Machine-learning estimates, not calculations

Pb(111) on top of Sc₂Si₂O₇(110) (thortveitite structure) was studied in ML-r²SCAN+rVV10 (remark: this method failed a lab check: a work of adhesion's change between two substrates), where its interface separation energy equals 0.36 J/m2.

Y(0001) on top of LaOBr(001) (matlockite structure) was studied in ML-r²SCAN+rVV10 (remark: this method failed a lab check: a work of adhesion's change between two substrates), where its interface separation energy equals 0.66 J/m2.

Within ML-r²SCAN+rVV10, the Cu(111)/MgAu(100) interface is found to have a work of separation per unit area of 2.6 J/m2.

Within ML-r²SCAN+rVV10, the TbVO₄(110)/ZnSnF₆(112̄0) interface is found to have a work of separation per unit area of 1.05 J/m2.

the WTe₂(001)/Sb₂TeSe₂(0001) interface was studied in ML-r²SCAN+rVV10 (remark: this method failed a lab check: work of separation), where its work of separation per unit area equals 0.27 J/m2.

Within ML-r²SCAN+rVV10, the TiC(100)/LaGa₂(101̄2) interface is found to have a work of separation per unit area of 2.09 J/m2.

Within ML-r²SCAN+rVV10, the fcc Co(100)/NiCl₂(0001) interface (remark: this method failed a lab check: work of separation) is found to have a work of separation per unit area of 0.22 J/m2.

the ZnIn₂Se₄(100)/SnO(001) interface was studied in ML-r²SCAN+rVV10, where its work of separation per unit area equals 0.2 J/m2.

Al₃Sc(111) on top of V-ended VB₂(0001) (aluminium diboride structure) was studied in ML-r²SCAN+rVV10 (remark: this method has passed no lab check, and failed one on pairs that react), where its interface separation energy equals 4.12 J/m2.

the NiAs(101̄0)/TaAs(001) interface was studied in ML-r²SCAN+rVV10, where its work of separation per unit area equals 3.1 J/m2.

Within ML-r²SCAN+rVV10, the Cu₃Al(001)/BaSnO₃(100) interface (remark: this method failed a lab check: work of separation) is found to have a work of separation per unit area of 2.07 J/m2.

the ZnAl₂Se₄(001)/Ga₂AsP(001) [zincblende (100)] interface was studied in ML-r²SCAN+rVV10, where its work of separation per unit area equals 1.92 J/m2.

the LuMg(111)/BaF₂(111) interface was studied in ML-r²SCAN+rVV10 (remark: this method failed a lab check: work of separation), where its work of separation per unit area equals 1.11 J/m2.

P42/mnm RuO2(101) on Fm-3m NbC(100) was studied in ML-r²SCAN+rVV10, where its work of separation per unit area equals 1.62 J/m2.

the ThNi₂(0001)/Bi₂O₂S(021) interface was studied in ML-r²SCAN+rVV10 (remark: this method failed a lab check: work of separation), where its work of separation per unit area equals 3.27 J/m2.

Al(001) on top of Nb₂O₅(110) (B-type pentoxide structure) was studied in ML-r²SCAN+rVV10 (remark: this method failed a lab check: a work of adhesion's change between two substrates), where its interface separation energy equals 1.26 J/m2.

the FeNi₃(100)/WC(101̄0) interface was studied in ML-r²SCAN+rVV10, where its work of separation per unit area equals 5.09 J/m2.

the Cu(111)/MnPt(001) interface was studied in ML-r²SCAN+rVV10, where its work of separation per unit area equals 3.44 J/m2.

I4/m Nb21S8(100) on Fm-3m TbN(100) was studied in ML-r²SCAN+rVV10 (remark: this method failed a lab check: work of separation), where its work of separation per unit area equals 2.45 J/m2.

the ScAl₃(100)/Y₃Ge₅(001) interface was studied in ML-r²SCAN+rVV10, where its work of separation per unit area equals 2.55 J/m2.

Within ML-r²SCAN+rVV10, the TaTe₄(100)/TiRe(110) interface is found to have a work of separation per unit area of 2.3 J/m2.

Within ML-r²SCAN+rVV10, P4132 Mo3Al2C(110) on Pnma ScAlO3(100) (remark: this method failed a lab check: work of separation) is found to have a work of separation per unit area of 1.98 J/m2.

Within ML-r²SCAN+rVV10, the Ir₄Si₅(100)/CaPtO₃(010) interface (remark: this method failed a lab check: work of separation) is found to have a work of separation per unit area of 1.42 J/m2.

Within ML-r²SCAN+rVV10, the Sb₂S₃(100)/SrTa₂O₆(001) interface is found to have a work of separation per unit area of 0.63 J/m2.

Pm-3m NbO(110) on Pm-3m TbZn(100) was studied in ML-r²SCAN+rVV10, where its work of separation per unit area equals 3.03 J/m2.

Within ML-r²SCAN+rVV10, the Ta(100)/SrIn₂O₄(100) interface (remark: this method failed a lab check: work of separation) is found to have a work of separation per unit area of 3.64 J/m2.

Within ML-r²SCAN+rVV10, the Nb(110)/rhombohedral Ga₂O₃(011̄2) interface (remark: this method failed a lab check: work of separation) is found to have a work of separation per unit area of 2.97 J/m2.

Within ML-r²SCAN+rVV10, the Nb₃Pt(100)/BaTe(100) interface (remark: this method failed a lab check: work of separation) is found to have a work of separation per unit area of 1.75 J/m2.

Within ML-r²SCAN+rVV10, Pnma CoB(001) on Fm-3m Cu(111) is found to have a work of separation per unit area of 3.51 J/m2.

P63/mmc Ti2InN(0001) on P2/c Lu2WO6(101) was studied in ML-r²SCAN+rVV10 (remark: this method failed a lab check: work of separation), where its work of separation per unit area equals 3.35 J/m2.

Within ML-r²SCAN+rVV10, P2/c InTaO4(010) on P212121 ZnO2H2(101) is found to have a work of separation per unit area of 0.98 J/m2.

the TaMoN(001)/Zr(0001) interface was studied in ML-r²SCAN+rVV10, where its work of separation per unit area equals 3.3 J/m2.